ML estimates for possibly hypothetical materials (not calculations)

When Cd(0001)/PdSe2 monolayer is calculated with ML-r2SCAN+rVV10 with HSE06 band edges (remark: this method failed a lab check), the Schottky barrier height for electrons is 0.60 eV. When TaC(100)/WSSe monolayer (Se side down) is calculated with ML-r2SCAN+rVV10 with HSE06 band edges (remark: this method failed a lab check), the Schottky barrier height for electrons is 0.45 eV. When Ni(100)/MoS2 monolayer is calculated with ML-r2SCAN+rVV10 with HSE06 band edges (remark: this method failed a lab check), the Schottky barrier height for electrons is 0.82 eV. When Td-MoTe2/Sb2Te3 monolayer is calculated with ML-r2SCAN+rVV10 with HSE06 band edges (remark: this method failed a lab check), the Schottky barrier height for electrons is 0.32 eV.